Estimates, from a fitted model

Columns: ML-estimated Debye temperature Θ_D [K]; ML-estimated volume per atom [Å^3]
Ti₃Bi₄Pt₃ | 213, 20.9
Mo0.53Re0.47 | 377, 15.08
Mn₄Y₂ZrRu₂S₁₇ | 327, 19.58
Li₄Ti₅S₁₂ | 373, 17.89
GdPRh₂C | 305, 14.56
Ni₂C₃ | 587, 8.79
Fe0.98Cu0.02 | 460, 11.80
Be₂Ni₈Pt₃ | 367, 11.40